Surrogate-model predictions

## α-quartz SiO2, mobile interstitial Cu [0]
ML-HSE06 results
hopping barrier for long-range diffusion: 0.14 eV

## SiC, P(i) in the +1 charge state, 4H
surrogate r2SCAN results
migration energy: 1.54 eV

## Au [Fm-3m], Pt_Au bound to a nearest-neighbour Au vacancy, fcc
ML-estimated r2SCAN results
kinetic barrier to long-range diffusion: 1.17 eV

## GaP [F-43m], interstitial N diffusion, zinc-blende, charge -1
ML-HSE06 results
hopping barrier for long-range diffusion: 1.59 eV